Machine-learning estimates, not calculations

surrogate r2SCAN+rVV10 predicts that Pmc21 InGaN2(100) [wurtzite (11-20)] on Pm-3m LaAlO3(110) has an ideal work of separation (W_sep) of 1.99 J/m^2. surrogate r2SCAN+rVV10 predicts that the orthorhombic GeSe(001)/rhombohedral Bi2Te3(0001) interface has an ideal work of separation (W_sep) of 0.23 J/m^2. surrogate r2SCAN+rVV10 gives the cubic Mo3Ge(100)/hexagonal YCu5(10-10) interface an ideal work of separation (W_sep) of 3.38 J/m^2. surrogate r2SCAN+rVV10 gives Pm-3n Nb3Au(110) on I41/a BaMoO4(101) (remark: this method failed a lab check: work of separation) an ideal work of separation (W_sep) of 1.37 J/m^2. surrogate r2SCAN+rVV10 predicts that P63/mmc Os(0001) on Fm-3m Ac(111) has an ideal work of separation (W_sep) of 3.38 J/m^2. surrogate r2SCAN+rVV10 gives the rhombohedral KDyS2(10-14)/monoclinic BiSe2(100) interface an ideal work of separation (W_sep) of 0.56 J/m^2. surrogate r2SCAN+rVV10 predicts that the hexagonal Ti(10-11)/cubic ThSe(100) interface has an ideal work of separation (W_sep) of 2.17 J/m^2. surrogate r2SCAN+rVV10 gives the tetragonal MnPd(101)/tetragonal Zr2Si(101) interface an ideal work of separation (W_sep) of 3.32 J/m^2.